According to ML-DFT (r2SCAN), Ge and Li on each other's sites in Li2HfGe2 (I4/mmm) (charge: 0) has an energy to exchange two nearby atoms of 1.98 eV.
According to ML-DFT (r2SCAN), the Pd_Cu–Cu_Pd double antisite in HoCuPd6 (No. 99) (charge: 0) has an energy to exchange two nearby atoms of 0.16 eV.
According to ML-DFT (r2SCAN), the Bi_N–N_Bi double antisite in Zr6Sn2Bi4N3 (No. 164) (charge: 0) has an energy to exchange two nearby atoms of 4.20 eV.
At the ML-DFT (r2SCAN) level, the Pb_Cd–Cd_Pb double antisite in Pb3NbCd2O6 (No. 12) (charge: 0) shows an energy to exchange two nearby atoms of 0.19 eV.
At the ML-DFT (r2SCAN) level, Pd and Pt on each other's sites in PdPtSi2 (P21/m) (charge: 0) shows an energy to exchange two nearby atoms of 0.14 eV.
At the ML-DFT (r2SCAN) level, the Hg_Zn–Zn_Hg double antisite in ordered Hg0.125Zn0.875Se (No. 216) (charge: 0) shows an energy to exchange two nearby atoms of -0.04 eV.
At the ML-DFT (r2SCAN) level, the Mo_N–N_Mo double antisite in W2MoN3 (No. 123) (charge: 0) shows an energy to exchange two nearby atoms of 7.79 eV.
According to ML-DFT (r2SCAN), Ge and Rh on each other's sites in La3Rh4Ge4 (Immm) (charge: 0) has an energy to exchange two nearby atoms of 1.00 eV.